Machine-learning estimates, not calculations

At the ML-r²SCAN+rVV10 level, sodium(100) on Ca4Sb2O(001) (remark: this method failed a lab check: work of separation) shows a separation work of 0.39 J m⁻².